Surrogate-model predictions

Formula  Method  Remark  Work of separation [J/m2]
tantalum hemicarbide (0001) [P-3m1]/TiTc(100) [Pm-3m]  ML-estimated r2SCAN+rVV10  -  5.62
vanadium nitride (100) [Fm-3m]/neodymium hexaboride (111) [Pm-3m]  ML-estimated r2SCAN+rVV10  -  1.42
nickel monosilicide (001) [Pnma]/RbPrSe2(10-11) [R-3m]  ML-estimated r2SCAN+rVV10  this method failed a lab check: work of separation  0.76
interface between zirconium(0001) and TaN-terminated tantalum nitride (10−11) (tungsten carbide structure)  ML-estimated r2SCAN+rVV10  this method has passed no lab check, and failed one on pairs that react  4.55
arsenic telluride (001) [C2/m]/lithium iodide (111) [Fm-3m]  ML-estimated r2SCAN+rVV10  -  0.33
Mn2Au(001) [I4/mmm]/PtCoO2(0001) [R-3m]  ML-estimated r2SCAN+rVV10  -  5.43
tin(101) [I41/amd]/calcium oxide (100) [Fm-3m]  ML-estimated r2SCAN+rVV10  this method failed a lab check: work of separation  0.6
discandium carbide (10-10) [P-3m1]/SiGe(110) [F-43m]  ML-estimated r2SCAN+rVV10  this method failed a lab check: work of separation  3.18
titanium(0001) [P63/mmc]/Rb2Se3(010) [Cmc21]  ML-estimated r2SCAN+rVV10  this method failed a lab check: work of separation  2.61
R-3m NaHF2(01-12) on P31c Ge3N4(10-10)  ML-estimated r2SCAN+rVV10  -  1.1
boron nitride (111)A [F-43m]/SrGeTeO6(0001) [P312]  ML-estimated r2SCAN+rVV10  -  1.21
Pnma BaBr2(001) on R-3m Al4C3(0001)  ML-estimated r2SCAN+rVV10  -  0.41
iron monosilicide (110) [P213]/platinum dioxide (100) [Pnnm]  ML-estimated r2SCAN+rVV10  -  4.21
Fd-3m ZrMo2(111) on P21/c Pt5Se4(001)  ML-estimated r2SCAN+rVV10  -  3.31
technetium(10-10) [P63/mmc]/lanthanum monosulfide (100) [Fm-3m]  ML-estimated r2SCAN+rVV10  -  2.09
platinum(100) [Fm-3m]/thallium bromide (110) [Pm-3m]  ML-estimated r2SCAN+rVV10  this method failed a lab check: work of separation  1.26